Estimates for ideal, clean interfaces

hafnium carbide (100) deposited on InGaO<sub>3</sub> (10-12) by ML-estimated r2SCAN+rVV10 (remark: this method failed a lab check: work of separation) → work of separation 2.09 J/m²
titanium aluminide (110) deposited on copper indium diselenide (110) by ML-estimated r2SCAN+rVV10 (remark: this method failed a lab check: work of separation) → work of separation 1.65 J/m²
vanadium (110) deposited on Ba<sub>2</sub>BiSbO<sub>6</sub> (01-12) by ML-estimated r2SCAN+rVV10 (remark: this method failed a lab check: work of separation) → work of separation 1.57 J/m²
MgMoN<sub>2</sub> (0001) deposited on manganese titanate (01-12) by ML-estimated r2SCAN+rVV10 → work of separation 2.29 J/m²
hafnium dihydride (101) deposited on NdCd (100) by ML-estimated r2SCAN+rVV10 → work of separation 2 J/m²
Zr<sub>2</sub>Ni (101) deposited on AlGaN<sub>2</sub> (010) [wurtzite (10-10)] by ML-estimated r2SCAN+rVV10 (remark: this method failed a lab check: work of separation) → work of separation 3.27 J/m²
Y<sub>6</sub>WO<sub>12</sub> (01-12) deposited on silver oxide (110) by ML-estimated r2SCAN+rVV10 → work of separation 1.37 J/m²
NiMnSb (100) deposited on KDyS<sub>2</sub> (10-14) by ML-estimated r2SCAN+rVV10 (remark: this method failed a lab check: work of separation) → work of separation 1.66 J/m²
Fd-3m LuRh2(110) on I4/mmm Pt2Si(101) by ML-estimated r2SCAN+rVV10 → work of separation 3.73 J/m²
niobium diantimonide (20-1) deposited on beryllium silicon nitride (100) by ML-estimated r2SCAN+rVV10 (remark: this method failed a lab check: work of separation) → work of separation 1.56 J/m²
platinum silicide (101) deposited on palladium monotelluride (0001) by ML-estimated r2SCAN+rVV10 → work of separation 2.48 J/m²
P4/mcc NbTe4(100) on Fm-3m LaSe(100) by ML-estimated r2SCAN+rVV10 → work of separation 1.23 J/m²